ML-RPBE predicts that the (10-11) surface of AuAg3Sb4 (space group P-3m1) has an adsorption energy of S by RPBE of 0.11 eV.

ML-DFT-r2SCAN gives TiNb2Li2 (space group P4/mbm) a phonon-limited resistivity at 300 K of 62 μΩ cm.

ML-DFT-r2SCAN gives amorphous Al2O3 with a Ru3Hf metal gate (remark: a learned potential made the glass; this method failed a lab check) an effective work function of 4.24 eV.

ML-r2SCAN, quasi-harmonic to first order predicts that Ta3CsC (space group Cmcm) has a mean linear thermal expansion at 300 K by r2SCAN of 10.8 10⁻⁶/K.

ML-DFT-r2SCAN gives HfZr2RhBa4 (space group Cmc21) a shear modulus of 8.4 GPa.

ML-HSE06 with spin–orbit coupling gives In0.125Al0.75Ga0.125Sb/GaAs0.1875Sb0.8125 on GaAs(001) (remark: this method failed a lab check) an electron barrier from the first layer into the second of 0.26 eV.

ML-DFT-r2SCAN predicts that the (110) surface of Ca3VO3 (space group Cmcm) (from the bulk band edges) has an ionization energy of 2.61 eV.

ML-r2SCAN+rVV10 gives Sn0.58Al0.42O1.79 glass (remark: a learned potential made the glass) a density of 5.49 g/cm³.